Estimates, from a fitted model

# ML-estimated thermal conductivity k [W/(m K)]
NiPtO₃: 13
TbTiGe2: 13
K₂Li₄S₃: 4.0
NaFPbSbS3 [P4/nmm]: 0.70
Zr₀.₅Lu₀.₅CoGe: 7.5
RbGa₂AgTe₄ [I4̄2d]: 0.67
Rb₂MnCuC₂O₇: 2.1
RbYb(WO4)2: 3.0
Cd0.7Mn0.3Te: 1.7
In3CoC3: 9
Cd₂TeO₃ [Pma2]: 1.9
BaLi2Se2: 2.1
Zr₀.₉₆P₀.₀₄O₂: 5.8
Zr₃As₄: 3.5
Tm₃NbO₇: 1.0
NdTe₂Ag: 0.9